TiMo₅Si₂ (001) surface (space group P4̄m2)
functional: ML-r²SCAN
work function: 4.0 eV

La₃GaN (110) surface (space group Pm3̄m)
functional: ML-r²SCAN
work function: 2.2 eV